{"formula": "In4SeAs3", "sg": "P-43m", "xc": "ML-r²SCAN+rVV10", "Debye temperature θD [K]": 164}
{"formula": "SbAsO3", "sg": "P21/m", "xc": "ML-r²SCAN with spin–orbit coupling", "SOC-induced valence-band spin splitting [meV]": 0.00}
{"formula": "GaYSiB", "sg": "Cmm2", "xc": "ML-DFT (r2SCAN)", "volume [Å^3/atom]": 16.5}
{"formula": "Bi2NiY6", "sg": "P-62m", "xc": "ML-r²SCAN+rVV10", "B/G": 1.77}
{"formula": "Pd7GeAs2", "sg": "I4/mmm", "xc": "ML-DFT (r2SCAN)", "B/G": 4.41}
{"formula": "HfRhSrN", "sg": "P4/nmm", "xc": "ML-DFT (r2SCAN)", "maximum ρλ over the transport axes [×10⁻¹⁶ Ω m²]": 178}
{"formula": "GaRu3Sr2", "sg": "R-3m", "xc": "ML-DFT (r2SCAN)", "Young's modulus E [GPa]": 91}
{"formula": "Ga4ZnAs4S", "sg": "R3m", "xc": "ML-DFT (r2SCAN)", "predicted ∂Eg/∂(ln V) [eV]": -6.42}
{"formula": "Mo6NbTi", "sg": "Cmmm", "xc": "ML-DFT (r2SCAN)", "Ranganathan–Ostoja-Starzewski anisotropy index": 0.44}
{"formula": "NaRe3As4Cl2", "sg": "P-1", "case": "interstitial H, in the growth that favours it most", "xc": "ML-r²SCAN+rVV10 with HSE06 band edges", "remark": "further charges may be stable", "formation energy in the -1 charge state with the Fermi level at the valence band maximum [eV]": 3.01}
{"formula": "Ca3Ba2Ge3N3", "sg": "P2/m", "xc": "ML-r²SCAN+rVV10", "elastic stiffness C13 [GPa]": 28}
{"formula": "CuAg7F12", "sg": "P-1", "xc": "ML-r²SCAN+U shifted to the HSE06 gap", "direct absorption coefficient at 589 nm [per μm]": 29.7}